Estimates, from a fitted model

For each compound: ML-estimated elastic constant C11 [GPa]; ML-estimated heat conductivity [W/mK]
V2YCo3 198, 11.7
Mg3CeP3 (space group P6_3/mmc, hexagonal) 117, 3.16
ZrMn4In 182, 6.4
CoBr3 (space group R-3c) 34.4, 1.30
MgGaIr2 324, 118
Co2Pd 280, 95
La0.95Nd0.05FeGe3 159, 11.1
Na0.02Ag0.98 122, 317
WO2.1F0.9 306, 20.8
Rb3Sc4C2F7 164, 2.83
MoNbHf 246, 26.8
CNi2B2Al 322, 28.1
Mn0.18Fe0.82 202, 32.1
sodium hexabromoplatinate(IV) 23.3, 0.78
BaF3Rb 71, 1.89
Lu3Fe5O12 264, 5.8